Surrogate-model predictions

Within estimated HSE06, interstitial germanium diffusion in bulk 2H-tungsten disulfide (P6_3/mmc, no. 194) (q = 0) is found to have a migration barrier of 0.83 eV.